Estimated by a model fitted to DFT

Q: What does estimated HSE06 hybrid DFT give for the Mn–N complex (Mn_{Ti}–N_{O}) in anatase titanium(IV) oxide (I4_1/amd, tetragonal)?
A: The pairing energy (positive means attraction) for Mn_{Ti}⁰ + N_{O}⁴⁺ -> (Mn_{Ti}-N_{O})⁴⁺ is 0.93 eV.

Task: estimate the ML-r2SCAN meta-GGA result for Be migration by the interstitial mechanism in BN (P63/mmc) (hexagonal, charge 0).
Answer: migration barrier 0.27 eV

Q: What does estimated HSE06 hybrid DFT give for Ca on In's site next to interstitial O in bixbyite In2O3 (Ia-3) (remark: shallow levels aren't counted)?
A: The (+/0) CTL above the VBM is 1.24 eV.

Q: What does ML-estimated HSE06 hybrid DFT give for W on Zr's site next to interstitial Co in monoclinic ZrO2 (P21/c) (remark: shallow levels aren't counted)?
A: The (3+/2+) CTL below the CBM is 2.5 eV.

Task: estimate the ML-estimated r2SCAN meta-GGA result for Mo migration by the interstitial mechanism in ZnSe (F-43m) (zinc-blende, charge +2).
Answer: migration barrier 0.97 eV

Q: What does ML-predicted HSE06 hybrid DFT give for the Sb–Si complex (Sb_{Si}–Si_{N}) in beta-trisilicon tetranitride?
A: The pairing energy (positive means attraction) for Sb_{Si}⁺ + Si_{N}²⁺ + h⁺ -> (Sb_{Si}-Si_{N})⁴⁺ is 0.59 eV.

Q: What does ML-HSE06 hybrid DFT give for the Zn–Cu complex (Zn_{Si}–Cu_{i}) in α-quartz silicon(IV) oxide?
A: The pairing energy (positive means attraction) for neutral defects is 7.43 eV.

Q: What does surrogate HSE06 hybrid DFT give for La on Hf's site next to Lu on Hf's site in HfO2 (Pca21) (remark: shallow levels aren't counted)?
A: The (+/0) CTL below the CBM is 5.43 eV.